Surrogate-model predictions for possibly hypothetical materials

With ML-r2SCAN+rVV10, we obtain for the cubic SiC2N4(111)/rhombohedral InSe(0001) interface (remark: this method failed a lab check) a work of separation W_sep of 0.43 J/m².
Calculations on the junction between BaZrxTi1−xO3 (x = 0.75) and PbSnO3 on a (001) LaLuO3 substrate with an ML model of a dielectric-dependent hybrid+SOC (remark: this method failed a lab check) yield a valence band offset of the first layer with respect to the second layer of -0.52 eV.